Task: estimate the ML-r2SCAN+rVV10 shifted to the HSE06 gap result for Ag₂GeN₂ in Ibam.
Answer: static refractive index n(0) 2.64

Q: What does ML-r2SCAN shifted to the HSE06 gap give for RaLi₄Al₂FeB₉O₂₁ in P1̄?
A: The static refractive index n(0) is 1.63.

Q: What does ML-r2SCAN+rVV10 shifted to the HSE06 gap give for Si₆H₄Y₂O in P2₁/c?
A: The static refractive index n(0) is 2.96.

Q: What does ML-r2SCAN shifted to the HSE06 gap give for Pb₃Zr₂TiO₉ in P3m1?
A: The static refractive index n(0) is 2.34.

Q: What does ML-r2SCAN+rVV10 shifted to the HSE06 gap give for AgP₃S₆ in P2/c?
A: The static refractive index n(0) is 2.66.

Q: What does ML-r2SCAN+rVV10 shifted to the HSE06 gap give for Tl₄NpSc₃Te₈ in R3̄m?
A: The static refractive index n(0) is 3.30.

Task: estimate the ML-r2SCAN shifted to the HSE06 gap result for Cs₂KSn₃H₃O₆ in P1̄.
Answer: static refractive index n(0) 1.82

Q: What does ML-r2SCAN shifted to the HSE06 gap give for CsK2Al3F12 in R-3m?
A: The static refractive index n(0) is 1.391.

Task: estimate the ML-r2SCAN+rVV10 shifted to the HSE06 gap result for C₁₂H₁₂Cl₄Cu₂N₆ in C2/c.
Answer: static refractive index n(0) 1.84

Task: estimate the ML-r2SCAN shifted to the HSE06 gap result for RbYF4 in P31.
Answer: static refractive index n(0) 1.456

Q: What does ML-r2SCAN+U shifted to the HSE06 gap give for Sc₂BiVO₆ in R3?
A: The static refractive index n(0) is 2.19.

Q: What does ML-r2SCAN+rVV10 shifted to the HSE06 gap give for CaMgAsI in R3̄m?
A: The static refractive index n(0) is 2.35.

Q: What does ML-r2SCAN+rVV10 shifted to the HSE06 gap give for Ga₂Br₂Cl in P2₁/c?
A: The static refractive index n(0) is 2.13.

Q: What does ML-r2SCAN shifted to the HSE06 gap give for SrAl₄S₇ in Pmn2₁?
A: The static refractive index n(0) is 2.12.

Q: What does ML-r2SCAN+rVV10 shifted to the HSE06 gap give for NaCuO in I4/mmm?
A: The static refractive index n(0) is 2.01.

Task: estimate the ML-r2SCAN+rVV10 shifted to the HSE06 gap result for BiGaS₃ in Ama2.
Answer: static refractive index n(0) 2.71

Q: What does ML-r2SCAN+rVV10 shifted to the HSE06 gap give for CuGaAs₂Se₆ in R3?
A: The static refractive index n(0) is 3.28.

Q: What does ML-r2SCAN+rVV10 shifted to the HSE06 gap give for RbAgGa₂Br₈ in P1?
A: The static refractive index n(0) is 1.84.

Q: What does ML-r2SCAN+rVV10 shifted to the HSE06 gap give for C₉H₁₃Cl₃O₅ in P2₁?
A: The static refractive index n(0) is 1.60.

Q: What does ML-r2SCAN+rVV10 shifted to the HSE06 gap give for Cs₂PbIBrN₂ in I4mm?
A: The static refractive index n(0) is 2.06.

Q: What does ML-r2SCAN shifted to the HSE06 gap give for K₂Na₄GaPH₆ in R3?
A: The static refractive index n(0) is 1.87.

Task: estimate the ML-r2SCAN+rVV10 shifted to the HSE06 gap result for CsRb₂BiO in C2/c.
Answer: static refractive index n(0) 2.35

Task: estimate the ML-r2SCAN shifted to the HSE06 gap result for AgZnGaS₃ in Cm.
Answer: static refractive index n(0) 2.39

Task: estimate the ML-r2SCAN+U shifted to the HSE06 gap result for NiZrTeO₆ in P3̄1c.
Answer: static refractive index n(0) 2.01